Estimates, from a fitted model

# ML-estimated forbidden gap [electron volts]; ML-estimated formation enthalpy [eV/atom]
Mn2Si0.8Ge0.2O4 is 4.82 -2.5
F-43m Cd0.87Be0.13Te is 1.78 -0.49
RbSiAsS$_{5}$ is 2.63 -0.76
NdO$_{0.24}$F$_{0.76}$BiS$_{2}$ is 1.04 -2.0
Ca$_{2}$MnGe$_{2}$S$_{6}$O is 3.10 -1.4
MgSc2S3.3Se0.7 is 2.74 -2.0
Eu$_{2}$ZnSi$_{2}$S$_{6}$O is 2.60 -1.7
K$_{4}$WS$_{5}$ is 2.73 -1.2